Learned estimates of DFT results for known or invented materials.

orthorhombic Y₁₁Zr₂Zn₁₀Pd₄Rh₃ (Cmmm) / ML-DFT (r2SCAN) / plasma frequency: 2.6 eV
orthorhombic PdAg₈ (Fmmm) / ML-DFT (r2SCAN) / r2SCAN plasma frequency: 7.6 eV
orthorhombic CaCuAl (Cmcm) / ML-DFT (r2SCAN) / plasma frequency: 4.2 eV
triclinic Zr₁₃Fe₂ (P-1) / ML-r2SCAN, from the Fermi surface / mean plasma energy ħω_p: 1.9 eV
hexagonal Mg₄RhPdSi₂ (P-6m2) / ML-DFT (r2SCAN) / plasma frequency: 4.9 eV
tetragonal La₃Mg₉Sn₁₇Rh₇ (P-4m2) / ML-DFT (r2SCAN) / plasma frequency: 2.9 eV
orthorhombic Y₃HgC (Imma) / ML-DFT (r2SCAN) / plasma frequency: 2.2 eV
orthorhombic Zr₆Co₅Ni (Immm) / ML-DFT (r2SCAN) / plasma frequency: 4.0 eV
SrPd3Si (C2/m) / ML-DFT (r2SCAN) / plasma frequency: 3.7 eV
cubic GdCu₄Hg (F-43m) / ML-DFT (r2SCAN) / plasma frequency: 3.6 eV
cubic NbRu₂ (Fd-3m) / ML-DFT (r2SCAN) / plasma frequency: 3.8 eV
cubic MgHf₃N₄ (Pm-3m) / ML-DFT (r2SCAN) / r2SCAN plasma frequency: 6.7 eV
orthorhombic Mg₂NiCuGe₂ (Ibam) / ML-DFT (r2SCAN) / plasma frequency: 5.1 eV
Ba3Nb5Al10Ir4 (P4/mmm) / ML-DFT (r2SCAN) / plasma frequency: 2.6 eV
triclinic MnCu₄Mg₇ (P-1) / ML-DFT (r2SCAN) / plasma frequency: 4.1 eV
tetragonal Tm₂AgIn (P4/mmm) / ML-DFT (r2SCAN) / plasma frequency: 4.1 eV